| formula | symmetry | system | theory | ionisation energy [eV] |
|---|---|---|---|---|
| NaTi2N3 | Cmcm | (001) surface | ML-r2SCAN meta-GGA | 4.5 |
| BeNi3O4(102) surface | I-42m, #121 | - | ML-r2SCAN+rVV10 | 5.0 |